According to ML-DFT-r2SCAN, the (101̄2) facet of ThMoAl (P6₃/mmc, #194) has a WF of 3.54 eV. According to ML-DFT-r2SCAN, the (100) facet of Sb₄TeS₂ (C2, #5) has a WF of 4.56 eV. At the ML-DFT-r2SCAN level, the (0001) facet of Zr₁₂CoC₈Zn₈ (R3̄m, #166) shows a WF of 4.32 eV. According to ML-DFT-r2SCAN, the (001) surface of Zr2V2C5 (I41/a) has a WF of 4.19 eV.